Estimates from a network trained on simulations for known or invented materials (not calculations)

Within ML-r2SCAN with HSE06 band edges, Mg replacing Ga in hexagonal GaP (P6₃mc) (remark: further charges may be stable) is found to have an acceptor ionization energy (0/-1) of 0.05 eV.
Within ML-r2SCAN+rVV10 with HSE06 band edges, N replacing O in rhombohedral Mg₂O₂SeTeZn₂ (R3m) (remark: further charges may be stable) is found to have an acceptor ionization energy (0/-1) of 0.09 eV.
Within ML-r2SCAN+rVV10 with HSE06 band edges, Sc vacancy in SrAuScS3 (Pnma) (remark: further charges may be stable) is found to have an acceptor ionization energy (0/-1) of 0.11 eV.
Mg on In's site in In2SeS2 (Immm) was studied in ML-r2SCAN with HSE06 band edges (remark: further charges may be stable), where its acceptor ionization energy (0/-1) equals 0.34 eV.
Mg replacing Zr in monoclinic O₂Zr (P2₁/c) was studied in ML-HSE (remark: further charges may be stable), where its acceptor ionization energy (0/-1) equals 0.97 eV.
Zn replacing N in triclinic BaN₂OW (P1) was studied in ML-HSE (remark: further charges may be stable), where its acceptor ionization energy (0/-1) equals 1.48 eV.
Be replacing Al in monoclinic Ag₂Al₂SSe₃ (C2) was studied in ML-DD-RSH-CAM (remark: further charges may be stable), where its acceptor ionization energy (0/-1) equals 0.45 eV.
A Rb vacancy defect in cubic Rb₃S₃Sc (I-43m) was studied in ML-r2SCAN with HSE06 band edges (remark: further charges may be stable), where its acceptor ionization energy (0/-1) equals 1.11 eV.
Within ML-r2SCAN with HSE06 band edges, an O vacancy defect in triclinic Ga₄NbO₁₆Sb₃ (P-1) (remark: further charges may be stable) is found to have an acceptor ionization energy (0/-1) of 3.37 eV.
An Ag vacancy defect in tetragonal Ag₂BeS₄Si (I-4) was studied in ML-HSE (remark: further charges may be stable), where its acceptor ionization energy (0/-1) equals 0.18 eV.
Sm replacing Hf in tetragonal Hf₃O₈Si (I-42m) was studied in ML-HSE (remark: further charges may be stable; 4f levels left out), where its acceptor ionization energy (0/-1) equals 0.60 eV.
Pt replacing Sb in monoclinic KSb (P2₁/c) was studied in ML-DD-RSH-CAM (remark: further charges may be stable), where its acceptor ionization energy (0/-1) equals 1.06 eV.